Rough figures, taken from calculations and perturbed at random

Within approximate r2SCAN, vacancy-mediated Cl_O (V_O partner) in charge state +3 in bixbyite Sc2O3 is found to have a migration barrier (in all three dimensions) of 2.12 eV. Diffusing Mn interstitials in the +2 charge state in AlAs [F-43m] (zinc-blende, unpaired electrons: 5) was studied in approximate HSE06, where its migration energy (in all three dimensions) equals 1.26 eV. Within approximate HSE06, interstitial P carrying total charge -1 in CaF2 [Fm-3m] (fluorite-type) is found to have a migration barrier (within the (1 1 1) plane) of 0.13 eV. Mn atom at an interstitial site with charge 0 in BN [F-43m] (zinc-blende, unpaired electrons: 1) was studied in approximate HSE06 (remark: If the spin changes on the way, to 3 unpaired electrons, the barrier in r2SCAN could be as low as 1.60 eV; If the spin changes on the way, to 3 unpaired electrons, the barrier in HSE06 could be as low as 1.38 eV), where its energy barrier for diffusion (excluding formation) (in all three dimensions) equals 1.83 eV. Within approximate r2SCAN, interstitial Sn diffusion in GaSb [F-43m] (zinc-blende, charge +2) is found to have a hopping barrier for long-range diffusion (in all three dimensions) of 1.08 eV. Li interstitial carrying total charge +1 in Cu2O (cuprite) was studied in approximate r2SCAN, where its kinetic barrier to long-range diffusion (in all three dimensions) equals 0.14 eV. O migration by the interstitial mechanism in CdTe [F-43m] (zinc-blende, charge -2) was studied in approximate r2SCAN (remark: The lowest form's or the saddle's largest moves, in the smaller cell and then in HSE06, add up to over 0.8 Å, so HSE06's value is less sure), where its migration barrier (in all three dimensions) equals 1.95 eV. Within approximate r2SCAN, the interstitial Ti atom [+2] in monoclinic HfO2 (remark: If the spin changes on the way, to 2 unpaired electrons, the barrier in r2SCAN could be as low as 2.66 eV; If the spin changes on the way, to 2 unpaired electrons, the barrier in HSE06 could be as low as 2.61 eV) is found to have a kinetic barrier to long-range diffusion (along [1 0 1]) of 2.89 eV. Within approximate HSE06, the -2 state of Ti_Y with a neighbouring V_Y in YOF (rhombohedral) (remark: In r2SCAN the search met a form with two or more host atoms on other elements' sites, 2.3 eV under the path's top; The lowest form's or the saddle's largest moves, in the smaller cell and then in HSE06, add up to over 0.8 Å, so HSE06's value is less sure) is found to have a migration enthalpy (within the (0 0 1) plane) of 3.2 eV. Within approximate r2SCAN, vacancy-mediated W diffusion in GeO2 [P42/mnm] (rutile, on Ge's site, paired with a vacancy of Ge, charge -2) is found to have a migration barrier (along [0 0 1]) of 4.04 eV. Fe migration by the interstitial mechanism in InP [F-43m] (zinc-blende, charge +1, unpaired electrons: 3) was studied in approximate r2SCAN (remark: The search reached its limit of time before it had tried every likely hop, so a lower path is likelier than usual), where its kinetic barrier to long-range diffusion (in all three dimensions) equals 0.73 eV. Within approximate r2SCAN, platinum migration by the vacancy mechanism in Rh [Fm-3m] (fcc, on Rh's site, paired with a vacancy of Rh) is found to have an energy barrier for diffusion (excluding formation) (in all three dimensions) of 2.07 eV. Within approximate HSE06, the -1 state of B in interstitial configuration in La2O3 [P-3m1] (hexagonal, unpaired electrons: 2) (remark: If the spin changes on the way, to 0 unpaired electrons, the barrier in r2SCAN could be as low as 1.32 eV; If the spin changes on the way, to 0 unpaired electrons, the barrier in HSE06 could be as low as 1.39 eV) is found to have a hopping barrier for long-range diffusion (within the (0 0 1) plane) of 1.81 eV. The +2 state of Zr interstitial in BeO [P63mc] (wurtzite) was studied in approximate r2SCAN (remark: If the spin changes on the way, to 2 unpaired electrons, the barrier in r2SCAN could be as low as 1.98 eV), where its migration barrier (within the (0 0 1) plane) equals 2.14 eV. Within approximate HSE06, Ge migration by the interstitial mechanism in YF3 [Pnma] (orthorhombic, charge +4) is found to have an energy barrier for diffusion (excluding formation) (along [0 1 0]) of 2.18 eV. Within approximate r2SCAN, vacancy-assisted La on Al sites (with V_Al) [-3] in Al2O3 (corundum) (remark: The lowest form has the vacancy as far from the guest as the definition allows, so they may repel, and be kept together only by the definition) is found to have a migration barrier (in all three dimensions) of 2.2 eV. The interstitial C atom carrying total charge -2 in ZnTe (zinc-blende) was studied in approximate r2SCAN, where its migration energy (in all three dimensions) equals 0.66 eV. Co in interstitial configuration with charge +1 in WS2 [P63/mmc] (bulk 2H, unpaired electrons: 2) was studied in approximate r2SCAN, where its energy barrier for diffusion (excluding formation) (within the (0 0 1) plane) equals 0.47 eV.